The reference value for the ML-estimated bulk modulus B of Cu0.097V0.873Sb2 is 105 GPa.
The reference value for the ML-estimated band gap of Li0.6Zn0.5Ge1.4Ga0.5N3 is 3.50 eV.
The reference value for the ML-estimated highest phonon frequency of RbVPbO4 is 905 cm⁻¹.
The reference value for the ML-estimated band gap of CdSn0.15Si0.85As2 is 1.37 eV.